Estimated by a model fitted to DFT

Calculations on P-3m1 Ta2C(01-11) on P63/mmc SrCuAs(0001) with estimated r²SCAN+rVV10 (remark: this method failed a lab check: work of separation) yield a work per unit area to separate the interface into two free surfaces of 0.95 J m-2. With estimated r²SCAN+rVV10, we obtain for P-3m1 Pr2O3(0001) covered by I-42d CuGaSe2(110) a work per unit area to separate the interface into two free surfaces of 0.85 J m-2.